According to ML-r2SCAN+rVV10 shifted to the HSE06 gap, CsAs4O6Cl (P6/mmm, #191) has a direct absorption at 589 nm of 0.0 per μm. At the ML-r2SCAN shifted to the HSE06 gap level, Rb3SnF7 (P4/mbm) shows a direct absorption at 589 nm of 0.0 per μm. At the ML-r2SCAN+U shifted to the HSE06 gap level, Ta2Co3Cu6SbO18 (I4/m, #87) shows a direct absorption at 589 nm of 0.0 per μm. At the ML-r2SCAN+U shifted to the HSE06 gap level, CsUF6 (Fm-3m, #225) shows a direct absorption at 589 nm of 0.0 per μm. According to ML-r2SCAN+rVV10 shifted to the HSE06 gap, Sr3Ca3Sb2P2 (P-62m) has a direct absorption at 589 nm of 6.3 per μm. According to ML-r2SCAN+U shifted to the HSE06 gap, AmFeSbO6 (P-31c, #163) has a direct absorption at 589 nm of 1.9 per μm. According to ML-r2SCAN shifted to the HSE06 gap, AuHf7O16 (P1, #1) has a direct absorption at 589 nm of 0.5 per μm. According to ML-r2SCAN+rVV10 shifted to the HSE06 gap, FrCdAuSe2 (Cmme, #67) has a direct absorption at 589 nm of 0.0 per μm. At the ML-r2SCAN shifted to the HSE06 gap level, AgMgF6 (P-31c, #163) shows a direct absorption at 589 nm of 0.2 per μm. At the ML-r2SCAN+U shifted to the HSE06 gap level, La2MoO5 (I4/m, #87) shows a direct absorption at 589 nm of 1.2 per μm. According to ML-r2SCAN shifted to the HSE06 gap, SrSn2O5 (P-1, #2) has a direct absorption at 589 nm of 0.0 per μm. According to ML-r2SCAN+rVV10 shifted to the HSE06 gap, K4Li6Te5S15 (P42/mmc) has a direct absorption at 589 nm of 0.1 per μm. According to ML-r2SCAN+rVV10 shifted to the HSE06 gap, Li4GeS4 (P4/nmm, #129) has a direct absorption at 589 nm of 0.0 per μm. At the ML-r2SCAN shifted to the HSE06 gap level, Ag2SrTa2O7 (I4/mmm, #139) shows a direct absorption at 589 nm of 0.0 per μm. At the ML-r2SCAN+rVV10 shifted to the HSE06 gap level, Ba2CdCl6 (P2_1/c, #14) shows a direct absorption at 589 nm of 0.0 per μm. According to ML-r2SCAN shifted to the HSE06 gap, elpasolite Cs2NaInF6 has a direct absorption at 589 nm of 0.0 per μm. At the ML-r2SCAN shifted to the HSE06 gap level, Rb2PdSrF6 (Pbca, #61) shows a direct absorption at 589 nm of 0.0 per μm. According to ML-r2SCAN+rVV10 shifted to the HSE06 gap, TlBaF5 (Pbcm, #57) has a direct absorption at 589 nm of 0.0 per μm. At the ML-r2SCAN shifted to the HSE06 gap level, TlAg(BH4)2 (R-3, #148) shows a direct absorption at 589 nm of 0.0 per μm. According to ML-r2SCAN shifted to the HSE06 gap with spin–orbit coupling, Tl3MoO3F3 (R3) has a direct absorption at 589 nm of 0.0 per μm. At the ML-r2SCAN+rVV10 shifted to the HSE06 gap level, Ge3Te2Se (Pmmn, #59) shows a direct absorption at 589 nm of 88.5 per μm. According to ML-r2SCAN+rVV10 shifted to the HSE06 gap, TlAgThBr6 (P-31c, #163) has a direct absorption at 589 nm of 0.0 per μm. At the ML-r2SCAN shifted to the HSE06 gap level, Lu2Nb2Zn2CuGe2O15 (P1, #1) shows a direct absorption at 589 nm of 0.0 per μm. At the ML-r2SCAN+U shifted to the HSE06 gap level, Cd3Mo(PO4)2 (C2/m) shows a direct absorption at 589 nm of 0.1 per μm.